# Properties predicted by machine learning for real and hypothetical materials

Q: What does ML-r2SCAN+rVV10 with HSE06 band edges give for a CdSnP2 (101) (I-42d)/Ca4Sb2O (001) (I4/mmm) heterostructure?
A: The hole barrier from the film into the substrate is -0.47 eV.

Q: What does ML-DD-r2SCANH with spin-orbit coupling give for Ge2TeSe4 (I4/m)?
A: The predicted band gap is 1.67 eV.

Q: What does ML-DFT (r2SCAN) give for tetragonal CrWNb (I4mm)?
A: The ħω_p is 6.04 eV.

Task: estimate the ML-hybrid DFT (HSE06) result for the (101) facet of monoclinic ErRbCs2O3 (C2/m) (from the bulk band edges) (remark: 4f levels left out).
Answer: IP 3.32 eV

Q: What does ML-DFT (r2SCAN) give for hexagonal SnInNa (P6_3mc)?
A: The modulus of rigidity is 21.3 GPa.

Task: estimate the ML-HSE06 + spin-orbit coupling result for the junction between InAlP (In content 68.75%) and In0.0625Al0.125Ga0.8125As on a (001) InP substrate (remark: this method failed a lab check).
Answer: electron barrier from the first layer into the second layer -0.44 eV

Q: What does an ML model of the study of adsorption in HSE06+D4 (starting from r2SCAN's structures) give for the (31-2) surface of SrCaSi3B3Pt12 (Cm)?
A: The adsorption energy of nitrogen from HSE06 with the D4 dispersion correction is -0.32 eV.

Q: What does ML-r2SCAN+rVV10 give for the (100) facet of tetragonal CdGeTe3 (I-42d)?
A: The γ_surf is 0.39 J m-2.